Estimates for ideal, clean interfaces

Within estimated r2SCAN+rVV10, hexagonal NiSb (10-10) on hexagonal K3P (10-10) (remark: this method failed a lab check: work of separation) is found to have an ideal work of separation (W_sep) of 0.76 J/m².
cubic CoSi2 (111) on orthorhombic Pd2B (010) was studied in estimated r2SCAN+rVV10, where its ideal work of separation (W_sep) equals 2.61 J/m².
Within estimated r2SCAN+rVV10, cubic Co2FeAl (110) on cubic ThRh3 (111) is found to have an ideal work of separation (W_sep) of 3.86 J/m².
cubic RuAl (110) on tetragonal CuGaTe2 (110) was studied in estimated r2SCAN+rVV10 (remark: this method failed a lab check: work of separation), where its ideal work of separation (W_sep) equals 1.9 J/m².
Fddd InOF(101) on F-43m CuI(110) was studied in estimated r2SCAN+rVV10, where its ideal work of separation (W_sep) equals 0.39 J/m².
Within estimated r2SCAN+rVV10, monoclinic Cu6Sn5 (001) on monoclinic Pd7Se2 (001) is found to have an ideal work of separation (W_sep) of 2.51 J/m².
Within estimated r2SCAN+rVV10, tetragonal CuAl2 (211) on monoclinic Pt3Si (11-1) is found to have an ideal work of separation (W_sep) of 3.56 J/m².
hexagonal Pr (0001) on tetragonal MoO2 (001) was studied in estimated r2SCAN+rVV10, where its ideal work of separation (W_sep) equals 2.99 J/m².
monoclinic Nb6C5 (110) on rhombohedral SrSn2As2 (0001) was studied in estimated r2SCAN+rVV10, where its ideal work of separation (W_sep) equals 1.8 J/m².
the Cr (110)–BaO-terminated BaTiO3 (001) interface was studied in estimated r2SCAN+rVV10 (remark: this method failed a lab check: a work of adhesion's change between two substrates), where its separation work equals 0.88 J/m².
orthorhombic BaAg2 (011) on orthorhombic Ca2Si (001) was studied in estimated r2SCAN+rVV10 (remark: this method failed a lab check: work of separation), where its ideal work of separation (W_sep) equals 0.94 J/m².
P6/mmm AlB2(10-11) on R-3m RbLaS2(0001) was studied in estimated r2SCAN+rVV10 (remark: this method failed a lab check: work of separation), where its ideal work of separation (W_sep) equals 0.3 J/m².
orthorhombic BiTi8O7 (010) on orthorhombic RuB2 (100) was studied in estimated r2SCAN+rVV10, where its ideal work of separation (W_sep) equals 2.59 J/m².
Within estimated r2SCAN+rVV10, cubic PaAs (100) on cubic BP (100) (remark: this method failed a lab check: work of separation) is found to have an ideal work of separation (W_sep) of 2.32 J/m².
hexagonal TaB2 (0001) on tetragonal CuGaS2 (101) was studied in estimated r2SCAN+rVV10 (remark: this method failed a lab check: work of separation), where its ideal work of separation (W_sep) equals 2.65 J/m².
cubic PdSb2 (100) on cubic TaC (100) was studied in estimated r2SCAN+rVV10, where its ideal work of separation (W_sep) equals 1.23 J/m².
trigonal HfS2 (0001) on cubic Cs2PtCl6 (111) was studied in estimated r2SCAN+rVV10, where its ideal work of separation (W_sep) equals 0.22 J/m².
rhombohedral Ni3C (01-12) on cubic NaH (100) was studied in estimated r2SCAN+rVV10 (remark: this method failed a lab check: work of separation), where its ideal work of separation (W_sep) equals 1.94 J/m².
Within estimated r2SCAN+rVV10, tetragonal K2UO4 (001) on orthorhombic CuSbS2 (001) is found to have an ideal work of separation (W_sep) of 0.34 J/m².
Within estimated r2SCAN+rVV10, tetragonal VNi3 (001) on cubic NdHg (100) is found to have an ideal work of separation (W_sep) of 3.44 J/m².
monoclinic Pd7Se2 (001) on hexagonal NbAu2 (10-11) was studied in estimated r2SCAN+rVV10, where its ideal work of separation (W_sep) equals 2.78 J/m².
Within estimated r2SCAN+rVV10, cubic HfC (100) on trigonal MgO2H2 (0001) (remark: this method failed a lab check: work of separation) is found to have an ideal work of separation (W_sep) of 0.6 J/m².
Within estimated r2SCAN+rVV10, Pm-3m HoTl(111) on Pnma Cr3C(010) is found to have an ideal work of separation (W_sep) of 3.61 J/m².
Within estimated r2SCAN+rVV10, tetragonal TiGa3 (001) on orthorhombic HfSi (210) is found to have an ideal work of separation (W_sep) of 3.03 J/m².